Machine-learning estimates, not calculations

When a boron–manganese defect pair (B<sub>Ga</sub>–Mn<sub>i</sub>) in wurtzite GaN (P6<sub>3</sub>mc, #186) is calculated with ML-DFT-HSE06, the binding energy (B<sub>Ga</sub><sup>0</sup> + Mn<sub>i</sub><sup>0</sup> ⇌ (B<sub>Ga</sub>-Mn<sub>i</sub>)<sup>0</sup>, energy released on pairing) is 1.07 eV.